# Properties predicted by machine learning for materials that may not exist (not first-principles results)

Formula & Space group & Functional & Result \\
\hline
hexagonal Zr2Ge & P-62m & ML-r²SCAN & Poisson coefficient 0.257 \\
orthorhombic CaHf2Ga4Au2 & Pmc21 & ML-r²SCAN & unscreened Drude plasma frequency ħω_p 2.88 eV \\
tetragonal LiMg4Sn3 & P4/mmm & ML-r²SCAN & interband imaginary permittivity ε″ at 1.25 eV 12.9 \\
monoclinic RuMo3Re4 & Pm & ML-r²SCAN & cohesive energy per atom 6.81 eV/atom \\